ML-r²SCAN+D3 predicts that amorphous Ge–Si–Te (12 at.% Ge, 25 at.% Si and 63 at.% Te) (remark: a learned potential made the glass) has a predicted gap without tail states of 1.2 eV.

ML-r²SCAN+D3 predicts that amorphous As–Se–S (23 at.% As, 58 at.% Se and 19 at.% S) (remark: a learned potential made the glass) has a predicted gap without tail states of 1.7 eV.

ML-HSE06 predicts that amorphous Al44La30Sb26 oxynitride with 34% N (remark: a learned potential made the glass) has a predicted gap with tail states of 3.4 eV.

ML-HSE06 predicts that amorphous SiAlSrOx (Si:Al:Sr = 53:43:4) (remark: a learned potential made the glass) has a predicted gap with tail states of 5.7 eV.

ML-HSE06 gives amorphous germanium aluminum tantalum oxide (Al/(Ge+Al+Ta) = 0.14, Ta/(Ge+Al+Ta) = 0.1) (remark: a learned potential made the glass) a predicted gap with tail states of 4.8 eV.

ML-HSE06 gives amorphous Si-Mg-O-N (cation ratio Si:Mg = 92:8, N/(N+O) = 0.14) (remark: a learned potential made the glass) a predicted gap with tail states of 5.0 eV.

ML-r2SCAN predicts that amorphous Si-Ta-O-N (cation ratio Si:Ta = 62:38, N/(N+O) = 0.28) (remark: a learned potential made the glass) has a predicted gap with tail states of 2.5 eV.

ML-HSE06 gives amorphous Si-Ta-Sc-O-N (cation ratio Si:Ta:Sc = 66:21:13, N/(N+O) = 0.09) (remark: a learned potential made the glass) a predicted gap with tail states of 4.4 eV.

ML-r2SCAN gives amorphous LaSiTiOx (La:Si:Ti = 68:24:8) (remark: a learned potential made the glass) a predicted gap with tail states of 3.9 eV.

ML-HSE06 predicts that amorphous As41Ta35Cu24 oxynitride with 21% N (remark: a learned potential made the glass) has a predicted gap with tail states of 3.4 eV.

ML-r²SCAN+D3 gives amorphous Ge–As (89 at.% Ge and 11 at.% As) (remark: a learned potential made the glass) a predicted gap without tail states of 1.3 eV.

ML-HSE06 predicts that amorphous Y43As34Sc23 oxide (remark: a learned potential made the glass) has a predicted gap with tail states of 5.0 eV.

ML-r2SCAN predicts that amorphous GeYAlOx (Ge:Y:Al = 68:26:6) (remark: a learned potential made the glass) has a predicted gap with tail states of 3.8 eV.

ML-r2SCAN gives amorphous MgSiTaOx (Mg:Si:Ta = 57:30:13) (remark: a learned potential made the glass) a predicted gap with tail states of 4.1 eV.

ML-r2SCAN gives amorphous SiLaSrTiOx (Si:La:Sr:Ti = 59:32:5:4) (remark: a learned potential made the glass) a predicted gap with tail states of 4.0 eV.

ML-r²SCAN+D3 gives amorphous Ge–Sb–Te–Se (6 at.% Ge, 7 at.% Sb, 71 at.% Te and 16 at.% Se) (remark: a learned potential made the glass) a predicted gap without tail states of 0.9 eV.